Machine-learning estimates, not calculations

- wurtzite GaN, substitutional W on the Ga sublattice next to a Cr atom at an interstitial site: surrogate HSE06 energy gain upon W_Ga(+3) + Cr_i(+2) → W_Ga–Cr_i(+5) -2.33 eV